orthorhombic Al2Fe6Co9Tc7 in Imm2, V_Fe^{×}, Fe-rich; ML-r²SCAN; defect formation enthalpy ΔHf: 1.73 eV
tetragonal BaAl2GeN4 in I-42m, V_Ba^{×}, Ba-rich; ML-r²SCAN; defect formation enthalpy ΔHf: 5.06 eV
hexagonal Zr2MnFe3 in P6_3/mmc, V_Mn^{×}, Mn-rich; ML-r²SCAN; defect formation enthalpy ΔHf: 2.65 eV
BaIn6 in P4/nbm, neutral In vacancy, In-rich; ML-r²SCAN; defect formation enthalpy ΔHf: 0.68 eV
tetragonal KNaTa2O6 in P4/mmm, V_Ta^{×}, Ta-rich; ML-r²SCAN; defect formation enthalpy ΔHf: 15.74 eV
tetragonal ordered ZnSe0.5Te0.5 in P-4m2, V_Zn^{×}, Zn-rich; ML-r²SCAN; defect formation enthalpy ΔHf: 2.86 eV
hexagonal VMnGe in P-62m, Vac_V^{×}, V-rich; ML-r²SCAN; defect formation enthalpy ΔHf: 1.76 eV
Zr2CuSi2 in C2/m, neutral Si vacancy, Si-rich; ML-r²SCAN; defect formation enthalpy ΔHf: 3.08 eV
Sr2WO5 in Pnma, neutral Sr vacancy, Sr-rich; ML-r²SCAN; defect formation enthalpy ΔHf: 9.12 eV
monoclinic ThZr5C4N2 in P2_1/m, V_C^{×}, C-rich; ML-r²SCAN; defect formation enthalpy ΔHf: 1.38 eV
monoclinic LaGaSe2 in P2_1/m, V_Se^{×}, Se-rich; ML-r²SCAN; defect formation enthalpy ΔHf: 3.42 eV
Hf2Zr22ScGa9 in I4/mcm, neutral Zr vacancy, Zr-rich; ML-r²SCAN; defect formation enthalpy ΔHf: 0.98 eV